Wherever a method is named below, the value is a machine-learned estimate of what it would give, not a calculation or measurement. Some random noise has been added.

With the surrogate hybrid DFT (HSE06) functional, the binding energy for neutral pair from neutral constituents (> 0 is attractive) for a nearest-neighbor Te_O–Zn_i pair in rutile GeO2 (P42/mnm) works out to -0.6 eV.
Within the surrogate hybrid DFT (HSE06) approximation, the sequential binding energy (energy with which the preformed neutral cluster holds one further neutral interstitial) for an extra Ti atom between lattice sites trapped by a vacancy whose nearest neighbours include two Al in diamond-cubic Ge (Fd-3m) takes the value 2.5 eV.
The predicted segregation energy (negative when the best interface site is more stable than a site inside the semiconductor) for an extra Fe atom between lattice sites sitting between the Y0.8Sr0.2O1.4 film and the Si(001) surface (remark: an idealized interface; a learned potential made the glass), using surrogate DFT (r2SCAN), is -0.1 eV.
The surrogate hybrid DFT (HSE06) result for the binding energy of the complex for neutral defects (positive if bound) of Co on Zn's site next to F on S's site in zinc-blende ZnS (F-43m) is about 1.2 eV.
The binding energy of the complex (neutral pair from neutral constituents, positive means attraction) for La on Al's site next to interstitial C in α-Al2O3 (R-3c), according to surrogate hybrid DFT (HSE06), is 0.99 eV.
System: the complex formed by a beryllium substitutional and a tungsten interstitial in Ge; functional: surrogate hybrid DFT (HSE06); association energy for neutral defects (> 0 is attractive): about 2.0 eV.
With the surrogate hybrid DFT (HSE06) functional, the binding energy of the complex (isolated defects minus complex) for neutral defects for Au on Hf's site next to interstitial C in HfO2 (Pca21) works out to 3.4 eV.
Density functional theory with surrogate hybrid DFT (HSE06) puts the binding energy (> 0 is attractive) for neutral defects for a Te–Ni defect pair (Te_{O}–Niᵢ) in monoclinic ZrO₂ (P2₁/c) at 0.00 eV.
For interstitial Cr next to interstitial S in zinc-blende SiGe (F-43m, an ordered alloy), the surrogate hybrid DFT (HSE06) E_bind (neutral pair from neutral constituents, > 0 is attractive) is about 1.3 eV.
Turning to the K(110)/LaAlO3(11-20) interface after the addition of 4.9 Mg atoms per square nanometre (remark: not checked against measurements), the surrogate DFT (r2SCAN) work of separation (relaxed separated slabs minus the joined interface, per unit area, with the impurity on its preferred side) amounts to 0.68 J m⁻².
Turning to the Mg-on-Si substitution at the buried interface of Ir2Si-covered Si(111) (remark: an idealized interface), the surrogate DFT (r2SCAN) segregation energy (best interface site versus semiconductor bulk, negative values favour pile-up) amounts to -2.8 eV.
